Machine-learning estimates, not calculations

- monoclinic ZrO2 (P21/c), Mn on Zr's site next to Ti on Zr's site: ML-HSE06 binding energy (positive if they attract) (Mn_Zr(-2) + Ti_Zr(0) → Mn_Zr–Ti_Zr(-2)) 0.19 eV
- zinc-blende GaAs (F-43m), F on As's site next to Zn on Ga's site: ML-HSE06 binding energy (positive if they attract) (F_As(0) + Zn_Ga(-1) → F_As–Zn_Ga(-1)) 0.5 eV
- alpha-quartz SiO2 (P3221), Cu in an interstitial position neighboring substitutional Sb on the Si site: ML-HSE06 binding energy (positive if they attract) (Sb_Si(+1) + Cu_i(+1) → Sb_Si–Cu_i(+2)) -1.04 eV
- α-Al2O3 (R-3c), B on Al's site next to Hf on Al's site: estimated HSE06 binding energy (positive if they attract) (B_Al(-2) + Hf_Al(0) → B_Al–Hf_Al(-2)) 2.12 eV
- cubic BAs (F-43m), substitutional Ti on the B site neighboring substitutional Ag on the B site: estimated HSE06 (remark: shallow levels aren't counted) transition level above valence band (+1/0) 0.38 eV
- Ga1 In1 O4 Zn1 (P2/m), substitutional Y on the In site neighboring substitutional Na on the In site, an ordered alloy: surrogate HSE06 (remark: shallow levels aren't counted) transition level above valence band (0/-1) 0.63 eV
- Cu2 O1 (Pn-3m), H in an interstitial position neighboring substitutional B on the Cu site: ML-estimated HSE06 binding energy (positive if they attract) (B_Cu(+1) + H_i(0) → B_Cu–H_i(+1)) 1.35 eV
- 4H-SiC (P63mc), Cl on C's site next to interstitial Ni: estimated HSE06 (remark: shallow levels aren't counted) transition level above valence band (0/-1) 2.78 eV
- monoclinic HfO2 (P21/c), O interstitial neighboring substitutional Mg on the Hf site: surrogate HSE06 binding energy (positive if they attract) (Mg_Hf(0) + O_i(0) → Mg_Hf–O_i(0)) 1.41 eV
- zinc-blende Si0.5Ge0.5, H in an interstitial position neighboring substitutional Ba on the Si site, an ordered alloy: estimated HSE06 binding energy (positive if they attract) (Ba_Si(0) + H_i(+1) → Ba_Si–H_i(+1)) 0.92 eV
- Ca1 F2 (Fm-3m), substitutional S on the F site neighboring substitutional Nb on the Ca site: ML-estimated HSE06 (remark: shallow levels aren't counted) transition level above valence band (+2/+1) 4.41 eV
- zinc-blende CdTe, vacancy-mediated Hf diffusion on the Cd sublattice, q=-2: ML-r2SCAN migration barrier 1.32 eV
- ordered Hf0.5Zr0.5O2 (Pc), N in an interstitial position neighboring substitutional P on the Zr site, an ordered alloy: ML-predicted HSE06 (remark: shallow levels aren't counted) transition level above valence band (0/-1) 4.86 eV
- beta-Si3N4 (P63/m), Mn in an interstitial position neighboring substitutional Ge on the Si site: ML-predicted HSE06 binding energy (positive if they attract) (Ge_Si(0) + Mn_i(0) → Ge_Si–Mn_i(0)) 0.33 eV
- w-AlN, Ni in an interstitial position neighboring Co in an interstitial position: ML-predicted HSE06 binding energy (positive if they attract) (Co_i(0) + Ni_i(0) → Co_i–Ni_i(0)) 0.55 eV
- ZnS (F-43m), N migration by the vacancy mechanism, zinc-blende, on S's site, paired with a vacancy of S, charge +1: estimated r2SCAN migration barrier 2.04 eV